ML estimates for real and hypothetical materials

When the junction between ZnSe and MgSe grown on GaAs(001) is calculated with ML-HSE06+SOC (remark: this method failed a lab check), the hole barrier from the first layer into the second is 0.78 eV.
When the junction between GaAsSb (Sb content 87.5%) and AlAsSb (Sb content 62.5%) grown on AlSb(001) is calculated with ML-HSE06+SOC (remark: this method failed a lab check), the hole barrier from the first layer into the second is 0.53 eV.
We ran ML-HSE06+SOC on the junction between AlGaSb (Al content 56.25%) and GaP grown on GaSb(001) (remark: this method failed a lab check) and found that its hole barrier from the first layer into the second is 0.18 eV.
We ran ML-HSE06+SOC on the junction between GaAsP (P content 6.25%) and In₀.₄₃₇₅Al₀.₄₃₇₅Ga₀.₁₂₅As grown on InP(001) (remark: this method failed a lab check) and found that its hole barrier from the first layer into the second is 0.39 eV.
When the junction between AlGaAs (Al content 56.25%) and MgS₀.₅Se₀.₃₇₅Te₀.₁₂₅ grown on GaAs(001) is calculated with ML-HSE06+SOC (remark: this method failed a lab check), the hole barrier from the first layer into the second is 1.21 eV.
We ran ML-HSE06+SOC on the junction between In₀.₁₂₅Al₀.₁₂₅Ga₀.₇₅Sb and InAs grown on AlSb(001) (remark: this method failed a lab check) and found that its hole barrier from the first layer into the second is 0.49 eV.
When the junction between In₀.₆₈₇₅Al₀.₀₆₂₅Ga₀.₂₅As and GaAsSb (Sb content 25%) grown on InP(001) is calculated with ML-HSE06+SOC (remark: this method failed a lab check), the hole barrier from the first layer into the second is -0.29 eV.
We ran ML-HSE06+SOC on the junction between MgSSe (Se content 6.25%) and Si₀.₁₅₆₂₅Ge₀.₇₈₁₂₅Sn₀.₀₆₂₅ grown on Si₀.₁₂₅Ge₀.₈₇₅(001) (remark: this method failed a lab check) and found that its hole barrier from the first layer into the second is -2.47 eV.
When the junction between Al₀.₆₂₅Ga₀.₃₇₅As₀.₂₅Sb₀.₇₅ and In₀.₂₅Al₀.₇₅As₀.₅Sb₀.₅ grown on InP(001) is calculated with ML-HSE06+SOC (remark: this method failed a lab check), the hole barrier from the first layer into the second is 0.26 eV.
When the junction between In₀.₉₃₇₅Al₀.₀₆₂₅As₀.₈₇₅Sb₀.₁₂₅ and GaSb grown on InAs(110) is calculated with ML-HSE06+SOC (remark: this method failed a lab check), the hole barrier from the first layer into the second is -0.50 eV.
We ran ML-HSE06+SOC on Si0.125Ge0.875/Zn0.5Cd0.5S on GaAs(001) (remark: this method failed a lab check) and found that its hole barrier from the first layer into the second is 1.97 eV.
When the junction between HgZnSe (Hg content 31.25%) and ZnTe grown on InP(001) is calculated with ML-HSE06+SOC (remark: this method failed a lab check), the hole barrier from the first layer into the second is -0.70 eV.
We ran ML-HSE06+SOC on the junction between In₀.₃₇₅Al₀.₄₃₇₅Ga₀.₁₈₇₅N and GaN grown on GaN(0001) (remark: this method failed a lab check) and found that its hole barrier from the first layer into the second is 0.20 eV.
We ran ML-HSE06+SOC on GaAs0.1875Sb0.8125/ZnTe on Hg0.5Mg0.5Se(001) (remark: this method failed a lab check) and found that its hole barrier from the first layer into the second is 0.67 eV.
We ran ML-HSE06+SOC on In0.3125Ga0.6875As/AlAs0.9375P0.0625 on GaAs(001) (remark: this method failed a lab check) and found that its hole barrier from the first layer into the second is 0.73 eV.
When Si/Si0.40625Ge0.59375 on GaP(110) is calculated with ML-HSE06+SOC (remark: this method failed a lab check), the hole barrier from the first layer into the second is -0.61 eV.
We ran ML-HSE06+SOC on In0.4375Al0.0625Ga0.5As/GaAs0.375P0.625 on GaAs(001) (remark: this method failed a lab check) and found that its hole barrier from the first layer into the second is 0.30 eV.
We ran ML-HSE06+SOC on the junction between CdSSe (Se content 56.25%) and InAsP (P content 62.5%) grown on InP(001) (remark: this method failed a lab check) and found that its hole barrier from the first layer into the second is -0.73 eV.
We ran ML-HSE06+SOC on the junction between InGaAs (In content 12.5%) and AlAs grown on GaAs₀.₁₂₅P₀.₈₇₅(001) (remark: this method failed a lab check) and found that its hole barrier from the first layer into the second is 0.68 eV.
We ran ML-HSE06+SOC on Ir/MgS0.8125Se0.1875 on Si0.75Ge0.25(001) (remark: this method failed a lab check) and found that its hole barrier from the first layer into the second is 1.41 eV.
When Si0.21875Ge0.78125/Si0.4375Ge0.5625 on Si0.875Ge0.125(001) is calculated with ML-HSE06+SOC (remark: this method failed a lab check), the hole barrier from the first layer into the second is 0.23 eV.
We ran ML-HSE06+SOC on the junction between GaAsSb (Sb content 50%) and In₀.₄₃₇₅Al₀.₅₆₂₅P₀.₆₂₅Sb₀.₃₇₅ grown on GaAs₀.₂₅P₀.₇₅(110) (remark: this method failed a lab check) and found that its hole barrier from the first layer into the second is 0.36 eV.
We ran ML-HSE06+SOC on MgSe/Hg0.125Cd0.875S on InAs(001) (remark: this method failed a lab check) and found that its hole barrier from the first layer into the second is -0.37 eV.
We ran ML-HSE06+SOC on the junction between InAsP (P content 62.5%) and InAlAs (In content 68.75%) grown on InP(001) (remark: this method failed a lab check) and found that its hole barrier from the first layer into the second is -0.09 eV.